Compound	Space group	Case	Functional	Remark	Result
triclinic Be₄Zn₆Ag₁₅H₃₅ (beryllium zinc silver hydride)	P1̄	-	ML-r²SCAN+U	-	shear modulus of elasticity 17.0 GPa
amorphous TaGeAlOx (Ta:Ge:Al = 60:22:18)	-	-	ML-r²SCAN with HSE06's shift	a learned potential made the glass; this method failed a lab check	predicted Tauc gap 4.89 eV
zircon-type calcium chromate (100)/tetragonal lanthanum oxyfluoride (101)	-	-	ML-r²SCAN+rVV10	this method failed a lab check	W_sep 0.86 J/m2
palladium(001)/zircon-type zirconium silicate (101) interface	-	-	ML-r²SCAN+rVV10 with HSE06 band edges	-	Φ_Bn 3.60 eV
monoclinic Pb₂(C₂O₄)I₂	C2/m	-	ML-r²SCAN	-	electron effective mass 1.69 m0
hexagonal CaAgAs (calcium silver arsenide)	P6̄2m	Ag/Ca site exchange, charge: 0	ML-r²SCAN	-	site-exchange energy for two neighboring atoms 1.89 eV
tetragonal Ta₄CuGe (tantalum copper germanide)	I422	-	ML-r²SCAN	-	predicted E_g 0.00 eV
Na3MnBr6	C2/c	-	ML-r²SCAN+U+rVV10	-	shear modulus of elasticity 8.3 GPa
palladium(111)–1L gallium selenide interface	-	-	ML-r²SCAN+rVV10	-	unrelaxed work of separation W_sep 1.13 J/m2
HfGe2 on 6H-SiC(000-1)	-	-	ML-r²SCAN	-	interface energy E_int 1.45 J/m2
ZnFe2S4	Ama2	(110) surface	ML-r²SCAN	-	surface energy per unit area 0.41 J/m2
K2ZnSi	Cmcm	-	ML-r²SCAN	-	hole effective mass m_p* 1.19 m0
amorphous Ge–As–Se–S (7 at.% Ge, 21 at.% As, 62 at.% Se and 10 at.% S)	-	-	ML-r²SCAN+D3	a learned potential made the glass	predicted bandgap without tail states 1.76 eV
tetragonal CaIn₂S₄ (calcium indium sulfide)	I4̄2m	-	ML-r²SCAN+rVV10	-	predicted E_g 2.14 eV
amorphous Si–As–Te (5 at.% Si, 18 at.% As and 77 at.% Te)	-	-	ML-r²SCAN+D3	a learned potential made the glass	formation energy E_f 0.11 eV/atom
tetragonal Ag-Al-Sn compound Ag₅AlSn₂	I4/mmm	-	ML-HSE	-	predicted E_g 0.00 eV
amorphous B₀.₃₆₃C₀.₆₃₇:H (9 at.% H, 2.659 g/cc)	-	-	ML-r²SCAN+rVV10	a learned potential made the glass	modulus of elasticity in tension 414 GPa
tetragonal Zn₂TiO₄	-	H in an interstitial position (Hᵢ)	ML-DD-RSH-CAM	further charges may be stable	acceptor level (−1/0) above E_v 5.12 eV
Ti4NbTe8	C2/m	-	ML-r²SCAN	-	bulk elastic modulus 47.4 GPa
FeCoGa	P-3m1	-	ML-r²SCAN	-	bulk elastic modulus 164 GPa
rhombohedral cesium dichloroiodide (112̄0) with a cubic cesium lead fluoride (110) overlayer	-	-	ML-r²SCAN+rVV10 with HSE06 band edges	-	valence-band edge of CsPbF₃ above that of CsICl₂ 1.40 eV
Zn(0001) on HfC(110) (rock salt structure)	-	-	ML-r²SCAN+rVV10	this method failed a lab check	W_sep 3.03 J/m2
cubic Rb₃TeS₂	Pn3̄	-	ML-r²SCAN+rVV10	-	electron effective mass 1.70 m0
hexagonal LiYO₂ (lithium yttrium oxide)	P6₃/mmc	-	ML-r²SCANh	without LO-TO splitting	highest-frequency Γ mode without LO–TO splitting 654 cm^-1